Properties predicted by machine learning for materials that may not exist

Task: estimate the ML model of a dielectric-dependent hybrid + spin-orbit coupling result for the BaHf0.25Ti0.75O3–LaSc0.75In0.25O3 heterointerface grown on NaNbO3(001) (remark: this method failed a lab check).
Answer: electron barrier from the first layer into the second 3.1 eV

Task: estimate the ML-r2SCAN+rVV10 with HSE06 band edges result for the interface between Cd(0001) and polar orthorhombic hafnia-type ZrO2(100).
Answer: electron barrier 1.0 eV

Task: estimate the ML-r2SCAN with HSE06's shift result for amorphous Fe44Al36Si20 oxide (remark: a learned potential made the glass; this method failed a lab check).
Answer: estimated Tauc gap 4.3 eV

Task: estimate the ML-r2SCAN+rVV10 result for Cs6SrY2Pt3S4 [P2/m].
Answer: shear modulus 11 GPa

Q: What does ML-r2SCAN with HSE06 band edges give for vanadium at the Al position in ordered In0.25Al0.75As [P-43m, no. 215] (remark: further charges may be stable)?
A: The transition level above valence band (0/-1) is 1.7 eV.

Q: What does ML-HSE06 hybrid DFT give for Cl at the O position (Cl_O) in Y3CuO6 [P-1, no. 2] (remark: further charges may be stable)?
A: The transition level above valence band (+1/0) is 1.0 eV.

Task: estimate the ML-r2SCAN meta-GGA result for the (130) Ba6Ca9Se5S10 surface [Immm, no. 71].
Answer: ionization energy 4.5 eV

Q: What does ML-r2SCAN+rVV10 give for K5NaCl12 [P-1, no. 2]?
A: The estimated band gap is 2.4 eV.